Estimates, from a fitted model

For each compound: ML-estimated longitudinal sound velocity [km s⁻¹]; ML-estimated melting temperature T_m [K]; ML-estimated Hill shear modulus [GPa]; ML-estimated Debye temperature Θ_D [K]; ML-estimated volume per atom V₀ [Å³/atom]
KHoW2O8 4.56 1595 39.2 316 13.08
SrCo1.1Ni0.9As2 4.20 1315 33.1 251 18.38
In0.03Ga0.97As 4.92 1400 45.0 338 22.8
Ni0.36Nb0.64B2 8.9 2271 178 764 8.78
MoC 8.7 2913 238 756 10.25
PtMoMn 5.0 1929 99 344 14.80
F2 2.49 78.0 3.52 157 15.15
CdBaTeI6 2.26 745 7.5 115 41.7
In2CrO6 5.2 1345 37.6 370 13.01
MoZrP 6.8 2476 121 453 15.82
InCl3 2.77 681 7.8 166 26.5
TiTa2S7 3.96 1388 26.5 254 20.7
Ge0.6Mg0.4 4.54 838 23.8 294 20.4
HfCoN 5.9 2241 143 456 11.40
Ba3Ge3Al2O12 5.6 1804 47.5 416 14.82
BaCa3Zr4O12 7.5 2616 94 574 13.46
InMn2C 5.0 1417 61 368 13.26
Cu0.8Ni0.2 4.99 1223 55 361 11.55
Zn2H7 3.84 254 9.7 292 11.03
CaMg2Ga2As4 4.62 1346 31.7 290 22.5
EuO0.768B0.192 (space group Fm-3m) 4.33 2119 49.9 311 17.87
TeCdBiO 3.07 1002 19.9 166 23.3
Ti2MnC 7.1 1955 88 535 12.63
Sr3Sn2GeO8 5.6 1702 54 411 14.38
ScGeTe3 3.03 1150 17.2 188 29.9
Ge4MoPd3 4.79 1224 54 297 15.60
InCr3 5.0 1582 60 368 14.39
Cr3NC2 8.7 2073 177 760 8.56
Sr2Zn0.9Mg0.1P2 4.86 1554 31.1 311 25.3
FeCu2Se3 (space group Cmc21) 3.71 972 18.0 223 20.4
Bi33Ni49Gd25 3.52 1344 35.1 208 19.33
Cu0.0258SbSe0.01Te0.4042S0.56 3.12 801 16.8 187 28.1